Predictions of a model fitted to DFT for known or invented materials (not simulated directly).

compound & space group & system & method & remark & result \\
\hline
Lu3BiS6 & Ia-3, No. 206 & - & ML-DFT-r2SCAN & - & Debye temperature from the mean phonon frequency 338 K \\
Ti8Ga4CN3 & P-3m1, No. 164 & - & ML-DFT-r2SCAN & - & lowest Drude plasma frequency 2.1 eV \\
LiBiCr2O8 & F222, No. 22 & - & ML-DFT-r2SCAN & - & mean-field ordering temperature 36 K \\
changchengite (BiIrS) & - & H interstitial (H_i), defect formation energy minimized over growth conditions & ML-r²SCAN with HSE06 band edges & further charges may be stable & formation energy (charge -1, Fermi level at VBM) 3.5 eV \\
PtCoIrS4 & Imma, No. 74 & - & ML-DFT-r2SCAN & - & C33 202 GPa \\
Hf3S5(S2) & Immm, No. 71 & - & ML-r²SCAN+rVV10 & - & estimated minimum direct band gap 1.2 eV \\
Nd16Te2SeS7O14 & P-3m1 & - & ML-DFT-r2SCAN & - & average LO phonon energy 42 meV \\
CoNaO4 & C2/m & - & ML-DFT-HSE06 & - & largest site-resolved magnetic moment 1.4 μB \\
CsLa5Al2S11 & C2221 & - & ML-DFT-r2SCAN & - & cohesive energy 5.4 eV/atom \\
Cu2CdSiS4 & I-42m, No. 121 & - & ML-DFT-r2SCAN & - & phonon band center 226 cm⁻¹ \\
BaLa8Mg2Ru2 & R-3m, No. 166 & - & ML-DFT-r2SCAN & - & imaginary part of the interband dielectric function at 0.5 eV 84 \\
Cs5Rb6Ag4Mo5Br30 & P-42m, No. 111 & - & ML-r²SCAN+U & - & estimated band gap with SOC 1.3 eV \\